Machine-learning estimates, not calculations

Task: estimate the surrogate hybrid DFT (HSE06) result for interstitial Si next to interstitial Si in diamond cubic Si (Fd-3m).
Answer: binding energy Eb for (Si_i–Si_i)¹⁺ formed from Si_i⁰ + Si_i¹⁺ (> 0 is attractive) 3.39 eV